Estimates, from a fitted model

For each compound: ML-estimated thermal conductivity κ [W/(m K)]; ML-estimated formation enthalpy [eV/atom]; ML-estimated Debye temperature [K]
Mg2Ge0.15Si0.85 | 4.3, -0.25, 560
Sc0.13Al0.87N | 9, -1.7, 850
SrY2Se4 | 1.8, -2.2, 250
InSe3Si | 1.3, -0.59, 200
sodium dititanate (Na2Ti2O5) | 2.9, -2.9, 520
zirconium tetrabromide (ZrBr4) | 0.9, -1.6, 130
Sr2TlTe5 | 0.66, -1.0, 160
AgSbSe1.5O0.5 | 0.42, -0.43, 190
P21/m SrLaBS4 | 1.2, -1.8, 280
MgGa2Te4 | 2.1, -0.60, 190
Mn3Ge2Te6 | 1.6, -0.34, 160
Na2RuF6 | 2.1, -2.5, 320
K6AlZn9AgSe14 | 0.8, -1.1, 210
LuBe2Sb2 | 16, -0.37, 280
BiSPtCl2 | 1.4, -0.65, 170
GeMnP2 | 13, -0.26, 370
TiAlSb | 18, -0.47, 360
In2AlAs3 | 6.3, -0.39, 280
Ti3PdSe7 | 2.1, -1.0, 220
I-42d BeGeAs2 | 36, -0.21, 410
TiCO3 | 6.2, -2.3, 480
GdTi5.7I0.3Sn4 | 5.4, -0.56, 330
Pd0.97Pt0.03GeSe4 | 4.7, -0.31, 190
Mg2Ge0.72Si0.28 | 3.9, -0.33, 500
KCdBi | 1.3, -0.36, 140
Zn0.95Cu0.05F2 | 5.0, -2.6, 410
SrBe2As2 | 9, -0.74, 390
Ba1.764H2.529I0.8F0.2 | 1.6, -1.2, 210
Ba4ZrP4 | 1.1, -1.3, 230
Si0.9Sb0.1 | 14, 0.00, 480
Mo0.26Ge0.74S1.7Se0.3 | 2.5, -0.51, 220
Ca4PrEu3O10 | 2.5, -3.4, 410